ML-r²SCAN+rVV10 with HSE06 band edges predicts that an Os(0001)/KCl(110) (rock salt type) stack has an electron barrier height of 2.87 eV.
ML-r²SCAN+rVV10 with HSE06 band edges gives Ni(111) on YAlO3(001) (orthorhombic perovskite structure) an electron barrier height of 3.55 eV.
ML-r²SCAN+rVV10 with HSE06 band edges predicts that a Ta(110)/LaAlO3(10−10) (rhombohedral perovskite type) stack has an electron barrier height of 1.38 eV.
ML-r²SCAN+rVV10 with HSE06 band edges predicts that a Ni(111)/YAlO3(010) (orthorhombic perovskite type) stack has an electron barrier height of 4.12 eV.
ML-r²SCAN+rVV10 with HSE06 band edges predicts that a Ta(110)/TiO2-terminated SrTiO3(001) (cubic perovskite type) stack has an electron barrier height of 0.07 eV.
ML-r²SCAN+rVV10 with HSE06 band edges gives Cu3Au(111) on TiO2(110) (brookite structure) an electron barrier height of 0.43 eV.
ML-r²SCAN+rVV10 with HSE06 band edges predicts that an In(101)/ThO2(110) (fluorite type) stack has an electron barrier height of 2.46 eV.
ML-r²SCAN+rVV10 with HSE06 band edges gives a CoAl(110)/YF3(111) (β-YF3 type) stack an electron barrier height of 3.85 eV.
ML-r²SCAN+rVV10 with HSE06 band edges gives In(101) on Si2N2O(010) (sinoite structure) an electron barrier height of 4.16 eV.
ML-r²SCAN+rVV10 with HSE06 band edges gives RuAl(110) on Ti-ended CaTiO3(010) (orthorhombic perovskite structure) an electron barrier height of 0.48 eV.
ML-r²SCAN+rVV10 with HSE06 band edges gives a Rh(001)/BeAl2O4(100) (olivine type) stack an electron barrier height of 5.41 eV.
ML-r²SCAN+rVV10 with HSE06 band edges predicts that a Pb(111)/ScPO4(100) (zircon type) stack has an electron barrier height of 1.73 eV.